Estimates, from a fitted model

Table. ML-estimated thermal conductivity λ [W/(cm K)].
CoOCl = 0.062
CaLaHfFeO6 = 0.0298
BaLi2SiSe4 = 0.0144
FeTe0.96S0.04 = 0.0284
Mo0.99Re0.01Se2 = 0.292
Zr5AlN2 = 0.162
Sm0.04Zr1.96Sb = 0.065
MgGa2GeS6 = 0.0182
Ag4GeTe3 = 0.00338
ZnSiP1.3As0.7 = 0.118
SrNiSb = 0.188
sodium tetrachlorozincate (Na2ZnCl4) = 0.0119
EuFeZnO4 = 0.051
OsZnBi = 0.097
RbTlI2 = 0.00437
Tl3AsSe4 = 0.00340